Compound; Method; Density ρ [g/cm3]
melt-quenched amorphous S-Sb-As (17 at.% Sb and 12 at.% As, balance S); an ML model of a learned potential; 3.23